A fitted model's guesses for possibly hypothetical materials (not first-principles results).

When melt-quenched amorphous Si-Ti-O-N (cation ratio Si:Ti = 93:7, N/(N+O) = 0.06) is calculated with ML-r²SCAN (remark: a learned potential made the glass), the formation energy is -2.79 eV/atom.
We ran ML-r²SCAN on non-crystalline 28.2Al2O3·50MgO·21.8SiO2 (remark: a learned potential made the glass) and found that its formation energy is -3.00 eV/atom.
When non-crystalline As62Sb28Se10 is calculated with ML-r2SCAN+D3 (remark: a learned potential made the glass), the formation energy is 0.04 eV/atom.
We ran ML-r²SCAN on non-crystalline Si0.85Mg0.11Y0.04O0.994N0.584 (remark: a learned potential made the glass) and found that its formation energy is -2.17 eV/atom.
We ran ML-r²SCAN on amorphous Si49Ta38Al13 oxynitride with 29% N (remark: a learned potential made the glass) and found that its formation energy is -2.31 eV/atom.
We ran ML-r²SCAN on non-crystalline Si0.93Sc0.07O1.357N0.405 (remark: a learned potential made the glass) and found that its formation energy is -2.45 eV/atom.
When non-crystalline As14Sb19Se67 is calculated with ML-r2SCAN+D3 (remark: a learned potential made the glass), the formation energy is -0.07 eV/atom.
We ran ML-r2SCAN+D3 on amorphous Ge15Sb9Te31S45 (remark: a learned potential made the glass) and found that its formation energy is -0.12 eV/atom.